Estimates for ideal, clean interfaces

P63/mmc Ti(10-10) on P213 RhSi(100) was studied in ML-r²SCAN+rVV10, where its work of interfacial separation equals 4 J/m2.
CoSi2(110) (Fm-3m) with a Ti3AlC(100) (Pm-3m) overlayer was studied in ML-r²SCAN+rVV10, where its work of interfacial separation equals 3.4 J/m2.
CoGa(110) (Pm-3m) with a Zr5Te4(110) (I4/m) overlayer was studied in ML-r²SCAN+rVV10, where its work of interfacial separation equals 1.5 J/m2.
CaO(100) (Fm-3m) with a SmSF(001) (P4/nmm) overlayer was studied in ML-r²SCAN+rVV10, where its work of interfacial separation equals 0.5 J/m2.
Within ML-r²SCAN+rVV10, ZnS(100) (F-43m) with a Nb3Te4(10-10) (P6_3/m) overlayer (remark: this method failed a lab check: work of separation) is found to have a work of interfacial separation of 0.9 J/m2.
NaAlF4(010) (Cmcm) with a Fe2O3(10-11) (R-3c) overlayer was studied in ML-r²SCAN+rVV10, where its work of interfacial separation equals 0.4 J/m2.
CuAl2(211) (I4/mcm) with a LaPd3(110) (Pm-3m) overlayer was studied in ML-r²SCAN+rVV10, where its work of interfacial separation equals 3.5 J/m2.
LuPd(100) (Pm-3m) with a Mg(10-10) (P6_3/mmc) overlayer was studied in ML-r²SCAN+rVV10, where its work of interfacial separation equals 2.3 J/m2.